According to ML-r2SCAN with HSE06 band edges, Pt2Ge on Si(001), with segregated As (remark: this method failed a lab check) has an n-SBH of 0.49 eV. According to ML-r2SCAN with HSE06 band edges, Si(001) with a Ta5As4 overlayer, with C segregated at the interface (remark: this method failed a lab check) has an n-SBH of 0.54 eV. According to ML-r2SCAN with HSE06 band edges, Nb3Se4 on AlGaAs2(110) (remark: this method failed a lab check) has an n-SBH of 1.03 eV. At the ML-r2SCAN with HSE06 band edges level, InGaAs2(001) with a VIr overlayer (remark: this method failed a lab check) shows an n-SBH of -0.03 eV. At the ML-r2SCAN with HSE06 band edges level, diamond(001) with a ReB2 overlayer (remark: this method failed a lab check) shows an n-SBH of 4.24 eV. At the ML-r2SCAN with HSE06 band edges level, SiGe(001) with a PdTe overlayer (remark: this method failed a lab check) shows an n-SBH of 0.80 eV. At the ML-r2SCAN with HSE06 band edges level, diamond(111) with a Pt3Sn overlayer (remark: this method failed a lab check) shows an n-SBH of 4.24 eV. At the ML-r2SCAN with HSE06 band edges level, TaRu on Ge(110) (remark: this method failed a lab check) shows an n-SBH of 0.61 eV. At the ML-r2SCAN with HSE06 band edges level, Ge(110) with a Mg2La overlayer (remark: this method failed a lab check) shows an n-SBH of 0.59 eV. At the ML-r2SCAN with HSE06 band edges level, Ge(110) with a NbCr2 overlayer (remark: this method failed a lab check) shows an n-SBH of 0.52 eV. At the ML-r2SCAN with HSE06 band edges level, AlN(0001) with a Mo3Ge overlayer (remark: this method failed a lab check) shows an n-SBH of 2.35 eV. According to ML-r2SCAN with HSE06 band edges, AlN(0001) with a ScPd overlayer (remark: this method failed a lab check) has an n-SBH of 2.80 eV. At the ML-r2SCAN with HSE06 band edges level, N-terminated diamond(111) with a PdCu overlayer (remark: this method failed a lab check) shows an n-SBH of 0.87 eV. According to ML-r2SCAN with HSE06 band edges, N-terminated diamond(110) with a Ti3Ga overlayer (remark: this method failed a lab check) has an n-SBH of 2.75 eV. At the ML-r2SCAN with HSE06 band edges level, Ge(110) with a NbRh3 overlayer (remark: this method failed a lab check) shows an n-SBH of 0.58 eV. According to ML-r2SCAN with HSE06 band edges, Ti3Pt5 on AlGaN2(0001) (remark: this method failed a lab check) has an n-SBH of 1.48 eV. According to ML-r2SCAN with HSE06 band edges, CdZnTe2(001) with a Cr3Ga overlayer (remark: this method failed a lab check) has an n-SBH of 0.77 eV. At the ML-r2SCAN with HSE06 band edges level, Ga2AsSb(001) with a TiN overlayer (remark: this method failed a lab check) shows an n-SBH of 0.20 eV. According to ML-r2SCAN with HSE06 band edges, 3C-SiC(110) with a Ca5Ge3 overlayer (remark: this method failed a lab check) has an n-SBH of 0.66 eV. At the ML-r2SCAN with HSE06 band edges level, SiGe(110) with a Be overlayer (remark: this method failed a lab check) shows an n-SBH of 0.52 eV. According to ML-r2SCAN with HSE06 band edges, AlP(001) with a ZrMo2 overlayer (remark: this method failed a lab check) has an n-SBH of 0.48 eV. According to ML-r2SCAN with HSE06 band edges, SiGe(110) with an Y3Si5 overlayer (remark: this method failed a lab check) has an n-SBH of 0.67 eV. At the ML-r2SCAN with HSE06 band edges level, BaSi on Cd2SeTe(110) (remark: this method failed a lab check) shows an n-SBH of -0.34 eV. According to ML-r2SCAN with HSE06 band edges, Si(111) with a Ru2B3 overlayer, with Mo segregated at the interface (remark: this method failed a lab check) has an n-SBH of 0.54 eV.